Formula & Space group & Method & Result \\
\hline
Zn4Rh3Si & I4/mmm & ML-r²SCAN & unscreened Drude ħω_p 5.2 eV \\
K3MoO7As & #12 & ML-r²SCAN shifted to the HSE06 gap & threshold energy for direct absorption of 1 per micrometer 5.1 eV \\